compound  symmetry  system  method  phonon thermal conductivity of the isotopically pure crystal [W/(m·K)]
CdLaRbTe3  Cmcm, No. 63  absolute temperature 300 K  ML-r2SCAN+rVV10  0.8